Estimates for ideal, clean interfaces

According to surrogate r2SCAN+rVV10, Pm-3m ScPt(110) on Fm-3m CoSi2(110) has a work of separation W<sub>sep</sub> of 2.99 J/m^2. According to surrogate r2SCAN+rVV10, nickel disilicide (111) grown on molybdenum disilicide (001) has a work of separation W<sub>sep</sub> of 2.46 J/m^2. According to surrogate r2SCAN+rVV10, Co<sub>2</sub>MnGa(110) grown on bismuth oxyselenide (103) (remark: this method failed a lab check: work of separation) has a work of separation W<sub>sep</sub> of 1.49 J/m^2. According to surrogate r2SCAN+rVV10, zirconium monotelluride (11-20) grown on Sc<sub>5</sub>Si<sub>3</sub>(0001) has a work of separation W<sub>sep</sub> of 2.05 J/m^2.